# Estimates from a network trained on simulations for materials that may not exist (not first-principles results)

With ML-r2SCAN+U, we obtain for Sr$_3$Sn$_2$VO$_9$ (C2/m) a CBM effective mass of 5.2 m0.